ML-r2SCAN+rVV10 with HSE06 band edges gives pyrite-type PdSb2(111)/orthorhombic GeS(100) (remark: this method failed a lab check) an n-type SBH of 0.83 eV.
ML-r2SCAN predicts that an amorphous SiO2–HfO2 dielectric stack incorporating a layer of Cs–Pa–O with cation fractions of 75% Cs and 25% Pa (remark: a learned potential made the glass; this method failed a lab check; the HfO2 is largely crystalline) has a ΔVth of -1.584 V.
ML-RPBE predicts that AgTa3Te6 (0001) (P-31m, no. 162) has an adsorption energy of OH calculated with the RPBE functional of 0.67 eV.
ML-r2SCAN predicts that BaZn2Si4 (111) (Fddd, no. 70) has a γ_surf of 0.70 J/m2.
ML-HSE06 predicts that substitutional nitrogen on the phosphorus site (NP) in RhSbP (P21/c, no. 14) (remark: further charges may be stable) has a trap level Et − Ev (0/-1) of 0.55 eV.
ML-r2SCAN gives a-ZrO2 with a crystalline Pt3Ru metal gate (remark: a learned potential made the glass) an unrelaxed W_sep of 1.55 J/m2.
an ML model of a learned potential gives S50Sb29Si21 glass a density of 3.05 g/cm^3.
ML-r2SCAN gives the (101) surface of Rb2AmO3 (C2/m) a γ_surf of 0.42 J/m2.
ML-DD-RSH-CAM gives substitutional tin on the bismuth site (SnBi) in trigonal BiF3 (remark: further charges may be stable) a trap level Et − Ev (0/-1) of 4.47 eV.
ML-r2SCAN predicts that Ca3MnSn5IrRu (010) (Cmmm, no. 65) has a workfunction of 2.95 eV.
ML-r2SCAN predicts that Pt2Ge2Be (I4/mmm, no. 139) has an E_form of -0.29 eV per atom.
ML-HSE06 predicts that Bi2Ge2O7 (P21/c) has an ion-clamped dielectric constant of 3.99.
ML-r2SCAN+rVV10 gives Ge28Se65Te7 glass (remark: a learned potential made the glass) a Young's modulus of 14.5 GPa.
ML-r2SCAN+U gives the (2-1-16) surface of La2FeTaO6 (R-3) (from the bulk band edges) an IP of 3.33 eV.
ML-r2SCAN gives a single silicon impurity atom in Hf (P63/mmc, no. 194) a solution enthalpy referenced to the pure solute element of -0.59 eV.
ML-r2SCAN predicts that Mg8Zr2Sn2Pd15Pt (P4/mmm) has a G of 37.3 GPa.
ML-r2SCAN predicts that Ta3SbO8F4 (C2/c, no. 15) has an ion-clamped dielectric constant (r²SCAN) of 3.83.
ML-r2SCAN predicts that Zr2CuZn (P4/mmm, no. 123) has a G of 34.1 GPa.
ML-HSE06 predicts that the (110) surface of Y2ScSi2AgS8 (P-1) (from the bulk band edges) has an IP of 6.41 eV.
ML-r2SCAN gives Ti6PtIn (100) (Pm-3, no. 200) a γ_surf of 1.98 J/m2.
ML-r2SCAN predicts that Ga0.85Ta0.15O1.65 glass (remark: a learned potential made the glass) has an estimated Eg including tail states of 3.44 eV.
ML-r2SCAN+rVV10 gives a Pt(111) coating on Mo2C(110) (remark: this method failed a lab check) a work of separation W_sep of 4.53 J/m2.
ML-r2SCAN gives the (001) surface of SrZnRu2O6 (C2/c) (from the bulk band edges) an IP of 4.35 eV.
ML-r2SCAN+rVV10 predicts that Li11H9Se6NCl2 (C2/c, no. 15) has an estimated VBM–CBM gap of 2.96 eV.